Surrogate-model predictions

Q: What does estimated r²SCAN+rVV10 give for Fm-3m Ir(110) on I-42m Cu2ZnGeS4(110) (remark: this method failed a lab check: work of separation)?
A: The work of separation per unit area is 1.97 J/m2.

Task: estimate the estimated r²SCAN+rVV10 result for Pnma MoGe2(001)/P63/mmc NiAs(10-10).
Answer: work of separation per unit area 2.53 J/m2

Task: estimate the estimated r²SCAN+rVV10 result for P63/mmc LaSeF(0001)/R-3m Al4C3(0001).
Answer: work of separation per unit area 0.86 J/m2

Task: estimate the estimated r²SCAN+rVV10 result for Cmcm Pd3S(001)/R-3m Al4C3(0001) (remark: this method failed a lab check: work of separation).
Answer: work of separation per unit area 1.79 J/m2

Task: estimate the estimated r²SCAN+rVV10 result for Cmce Ga(111)/Fm-3m TiN(100).
Answer: work of separation per unit area 1.09 J/m2

Task: estimate the estimated r²SCAN+rVV10 result for I4/mmm WSi2(110)/Fd-3m Ge(110) (remark: this method failed a lab check: work of separation).
Answer: work of separation per unit area 2.25 J/m2

Task: estimate the estimated r²SCAN+rVV10 result for P4/mmm PdHg(101)/C2/c SrAl4O7(110) (remark: this method failed a lab check: work of separation).
Answer: work of separation per unit area 0.94 J/m2

Q: What does estimated r²SCAN+rVV10 give for F-43m ScAuSn(100)/Pmn21 Te2SO7(010)?
A: The work of separation per unit area is 0.77 J/m2.